Approximate values from a learned model for real and hypothetical materials:

With ML-r²SCAN+rVV10 with HSE06 band edges, we obtain for Pt(001) on SnO2(100) (rutile structure) a ΦBn of 0.15 eV.
With ML-r²SCAN+rVV10, we obtain for monoclinic LiICl2 (C2/m, monoclinic) an electron effective mass of 0.67 m_0.
With ML-r²SCAN with HSE06 band edges, we obtain for Li on Zn's site in Zn2Ge2AsP3 (C2) (in the growth that favours it most) (remark: further charges may be stable) a formation energy (EF = Eg/2) of 0.28 eV.
Calculations on Ce2AuAs2O (P1) with ML-r²SCAN yield a predicted E_gap of 0.00 eV.
Calculations on monoclinic CaAl2B3N7(20-1) (C2/c, monoclinic) (from the bulk band edges) with ML-HSE yield an E_vac − E_VBM of 5.96 eV.
Calculations on Pm-3m AuZn(110) on I4/mmm Na2HgO2(110) with ML-r²SCAN+rVV10 (remark: this method failed a lab check) yield a W_sep of 0.91 J/m^2.
With ML-r²SCAN, we obtain for Fe7W8SrO32 (C2) a ΔEf of -2.11 eV/atom.
Calculations on Pnma NdScO3(001) on Pm-3m SrTiO3(110) with ML-r²SCAN+rVV10 with HSE06 band edges (remark: 4f levels left out) yield a valence band offset (NdScO3 relative to SrTiO3) of 0.03 eV.
With ML-r²SCAN, we obtain for amorphous Sb62Mg19Y19 oxide (remark: a learned potential made the glass) a predicted Eg (with band tails) of 2.92 eV.
Calculations on monoclinic Li5YS4 (P2/m, monoclinic) with ML-r²SCAN yield a predicted E_gap of 2.80 eV.
Calculations on melt-quenched amorphous Ta-Si-Hf-Al-O (cation ratio Ta:Si:Hf:Al = 44:20:21:15) with ML-r²SCAN+rVV10 (remark: a learned potential made the glass) yield an E of 94 GPa.
With an ML model of the study of a defect (r²SCAN, against HSE06's band edges), we obtain for interstitial H in Ba2PbO4 (I4/mmm) (remark: further charges may be stable) an E_f(defect) at EF = (EV + EC)/2 for the most favorable chemical potentials of 0.03 eV.
With ML-r²SCAN with HSE06 band edges, we obtain for a Zr2Rh contact to InAlAs2 (001) (remark: this method failed a lab check) a ΦBn of 0.41 eV.
Calculations on trigonal Lu2Na6In3GaO12 (P-31m, trigonal) with ML-r²SCAN+U yield a bulk modulus of 112 GPa.
Calculations on tetragonal Ni2Bi5Sb(116) (I4/mmm, tetragonal) with ML-r²SCAN yield a WF of 4.06 eV.
With ML-r²SCAN with HSE06 band edges, we obtain for Cl on S's site in PtS (P42/mmc) (remark: further charges may be stable) a donor level (+/0) above Ev of 1.60 eV.
Calculations on BiW on SiO2 with ML-r²SCAN (remark: a learned potential made the glass) yield an unrelaxed work of adhesion of 0.06 J/m^2.
Calculations on TlBa2Al2F11 (I4/mmm) with ML-r²SCAN yield a hole eff. mass of 5.5 m_0.
With ML-r²SCAN+rVV10, we obtain for Cmcm SnSe(010) on Fm-3m SrTe(100) (remark: this method failed a lab check) a W_sep of 0.42 J/m^2.
Calculations on melt-quenched amorphous Si30.2Al9O34.7N26.1 with ML-r²SCAN+rVV10 (remark: a learned potential made the glass) yield an E of 158 GPa.
With ML-r²SCAN+rVV10, we obtain for melt-quenched amorphous La-Zr-Ge-O (cation ratio La:Zr:Ge = 63:30:7) (remark: a learned potential made the glass) a material density of 5.93 g/cc.
With ML-r²SCAN+rVV10 with HSE06 band edges, we obtain for the Ga (010)/ML h-BN junction (remark: this method failed a lab check) a ΦBn of 3.26 eV.
With ML-r²SCAN, we obtain for magnesium dissolved at low concentration in fcc Pt a solution energy referenced to the solute's elemental chemical potential of -2.61 eV.
With ML-r²SCAN+rVV10, we obtain for the (11-21) surface of MgSe (P-62m) a γ_surf of 0.57 J/m^2.